Calculated results with some random noise added

Q: What does approximate HSE06 give for magnesium at a silicon site next to a N_O substitution in α-quartz SiO2 (remark: Mg_Si–N_O can rearrange into a lower defect)?
A: The binding energy (positive if they attract) (Mg_Si(-2) + N_O(0) → Mg_Si–N_O(-2)) is -0.45 eV.